Estimated by a model fitted to DFT

We ran surrogate r²SCAN+rVV10 on Ru(0001) in contact with V2C(111) (remark: this method has passed no lab check, and failed one on pairs that react) and found that its work of separation is 4.45 J/m².
When Mo3Al2C(100) [P4132] on TaC(100) [Fm-3m] is calculated with surrogate r²SCAN+rVV10, the work of separation is 3.51 J/m².
When TaS2(0001) [P63/mmc] on WC(10-10) [P-6m2] is calculated with surrogate r²SCAN+rVV10, the work of separation is 0.62 J/m².
We ran surrogate r²SCAN+rVV10 on Cmcm V2B3(010) on I4/mmm Sr4P2O(101) (remark: this method failed a lab check: work of separation) and found that its work of separation is 1.44 J/m².
When Pm-3m Fe4N(111) on F-43m CdTe(111)B is calculated with surrogate r²SCAN+rVV10 (remark: this method failed a lab check: work of separation), the work of separation is 1.93 J/m².
When R-3m PtCoO2(01-12) on Pbam PbZrO3(100) is calculated with surrogate r²SCAN+rVV10 (remark: this method failed a lab check: work of separation), the work of separation is 0.84 J/m².
When Cu6Sn5(100) [C2/c] on MgCu2(110) [Fd-3m] is calculated with surrogate r²SCAN+rVV10, the work of separation is 2.45 J/m².
We ran surrogate r²SCAN+rVV10 on I41md NbP(001) on Fm-3m Rh(100) and found that its work of separation is 5.17 J/m².
We ran surrogate r²SCAN+rVV10 on I4/mmm Pt2Si(101) on P6/mmm AlB2(10-11) and found that its work of separation is 2.52 J/m².
When Bi2O2Se(112) [I4/mmm] on SrMg2As2(10-11) [P-3m1] is calculated with surrogate r²SCAN+rVV10, the work of separation is 0.85 J/m².
When ZrTe(10-11) [P-6m2] on Fe3O4(110) [Fd-3m] is calculated with surrogate r²SCAN+rVV10, the work of separation is 2.2 J/m².
When Pt3Si(11-1) [C2/m] on PbO(100) [Pbcm] is calculated with surrogate r²SCAN+rVV10 (remark: this method failed a lab check: work of separation), the work of separation is 0.88 J/m².
We ran surrogate r²SCAN+rVV10 on Pb(001) in contact with PdSi(111) (remark: this method has passed no lab check, and failed one on pairs that react) and found that its work of separation is 1.4 J/m².
We ran surrogate r²SCAN+rVV10 on V(110) in contact with Sr-ended SrVO3(001) (remark: this method has passed no lab check, and failed one on pairs that react) and found that its work of separation is 1.68 J/m².
We ran surrogate r²SCAN+rVV10 on FeNi3(111) [Pm-3m] on Ni3Se2(10-11) [R32] and found that its work of separation is 2.41 J/m².
When Ta(110) on Sc-ended ScB2(0001) (aluminium diboride structure) is calculated with surrogate r²SCAN+rVV10 (remark: this method has passed no lab check, and failed one on pairs that react), the work of separation is 3.59 J/m².
We ran surrogate r²SCAN+rVV10 on NiTe2(0001) [P-3m1] on LaNbO4(110) [C2/c] (remark: this method failed a lab check: work of separation) and found that its work of separation is 0.43 J/m².
We ran surrogate r²SCAN+rVV10 on Li(100) [Im-3m] on HfSi(210) [Pnma] and found that its work of separation is 1.58 J/m².
We ran surrogate r²SCAN+rVV10 on TaB(010) [Cmcm] on ZrSiO4(100) [I41/amd] (remark: this method failed a lab check: work of separation) and found that its work of separation is 2.06 J/m².
When ZrO2(100) [Pca21] on ZnV2O6(001) [C2/m] is calculated with surrogate r²SCAN+rVV10, the work of separation is 1.36 J/m².
We ran surrogate r²SCAN+rVV10 on Fd-3m Fe3O4(100) on F-43m BeTe(100) (remark: this method failed a lab check: work of separation) and found that its work of separation is 1.52 J/m².
When Ba2NF(0001) [R-3m] on NaYS2(0001) [R-3m] is calculated with surrogate r²SCAN+rVV10, the work of separation is 0.52 J/m².
When I4/mcm Ir3Si(001) on Ibam Ti6Ge5(010) is calculated with surrogate r²SCAN+rVV10, the work of separation is 4.73 J/m².
We ran surrogate r²SCAN+rVV10 on YB4(100) [P4/mbm] on ScTaO4(010) [P2/c] (remark: this method failed a lab check: work of separation) and found that its work of separation is 1.3 J/m².
When Ir(111) in contact with Si-ended W5Si3(110) is calculated with surrogate r²SCAN+rVV10 (remark: this method has passed no lab check, and failed one on pairs that react), the work of separation is 4.28 J/m².
When K(100) [Im-3m] on Ta(110) [Im-3m] is calculated with surrogate r²SCAN+rVV10, the work of separation is 0.91 J/m².
When HfZrO4(001) [P-1] [baddeleyite (001)] on BaSnF6(10-10) [R-3] is calculated with surrogate r²SCAN+rVV10, the work of separation is 1.3 J/m².
When Zn2SnO4(100) [Imma] [spinel (110)] on MgRh2O4(110) [Fd-3m] is calculated with surrogate r²SCAN+rVV10, the work of separation is 3.79 J/m².
When Mo3Te4(11-20) [R-3] on Ca4P2O(001) [I4/mmm] is calculated with surrogate r²SCAN+rVV10 (remark: this method failed a lab check: work of separation), the work of separation is 0.65 J/m².
When CuInTe2(103) [I-42d] on LiF(100) [Fm-3m] is calculated with surrogate r²SCAN+rVV10, the work of separation is 0.13 J/m².
When Cu3VS4(110) [P-43m] on AlN(11-20) [P63mc] is calculated with surrogate r²SCAN+rVV10, the work of separation is 1.06 J/m².
When P42/mnm MoO2(101) on Cmcm Y3Ge4(001) is calculated with surrogate r²SCAN+rVV10, the work of separation is 2.28 J/m².